Output of a DFT surrogate for materials that may not exist (not simulated directly):

We ran ML-DFT-r2SCAN on triclinic Ca2SrAs2O8 (P-1, triclinic) and found that its 11 component of the elastic stiffness tensor in Voigt notation is 130 GPa.
We ran ML-DFT-r2SCAN on tetragonal Pd2LaB2N (I4/mmm, tetragonal) and found that its 11 component of the elastic stiffness tensor in Voigt notation is 252 GPa.
When tetragonal Cu2Ag3F7 (I4/mmm, tetragonal) is calculated with ML-DFT-r2SCAN, the 11 component of the elastic stiffness tensor in Voigt notation is 120 GPa.
We ran ML-DFT-r2SCAN on cubic ReFe7NbTi7 (Pm-3m, cubic) and found that its 11 component of the elastic stiffness tensor in Voigt notation is 347 GPa.
When monoclinic RuZnBa2O6 (C2/m, monoclinic) is calculated with ML-DFT-r2SCAN, the 11 component of the elastic stiffness tensor in Voigt notation is 200 GPa.
We ran ML-r2SCAN+U+rVV10 on CrFe2GeO6 (I-4m2) and found that its 11 component of the elastic stiffness tensor in Voigt notation is 321 GPa.
When tetragonal In2Bi2La (I4/mmm, tetragonal) is calculated with ML-DFT-r2SCAN, the 11 component of the elastic stiffness tensor in Voigt notation is 62 GPa.
When monoclinic Ge6O5F19 (Cm, monoclinic) is calculated with ML-r2SCAN+U+rVV10, the 11 component of the elastic stiffness tensor in Voigt notation is 57 GPa.
We ran ML-DFT-r2SCAN on hexagonal AuV4GeC2 (P-6m2, hexagonal) and found that its 11 component of the elastic stiffness tensor in Voigt notation is 320 GPa.
We ran ML-r2SCAN+rVV10 on LaYNa2Se4 (P2/m) and found that its 11 component of the elastic stiffness tensor in Voigt notation is 83 GPa.
When cubic Pd7Cu (Fm-3m, cubic) is calculated with ML-DFT-r2SCAN, the 11 component of the elastic stiffness tensor in Voigt notation is 226 GPa.
When Ga6Cu6Si2Sb2Se19 (P21) is calculated with ML-DFT-r2SCAN, the 11 component of the elastic stiffness tensor in Voigt notation is 78 GPa.
When ZrAgSn (P-62m) is calculated with ML-DFT-r2SCAN, the 11 component of the elastic stiffness tensor in Voigt notation is 158 GPa.
When Mg2Rh5HfB2 (P4/mbm) is calculated with ML-DFT-r2SCAN, the 11 component of the elastic stiffness tensor in Voigt notation is 312 GPa.
When ZrRhGe2 (P4/nmm) is calculated with ML-DFT-r2SCAN, the 11 component of the elastic stiffness tensor in Voigt notation is 236 GPa.
When triclinic TiBaSe3 (P-1, triclinic) is calculated with ML-r2SCAN+rVV10, the 11 component of the elastic stiffness tensor in Voigt notation is 56 GPa.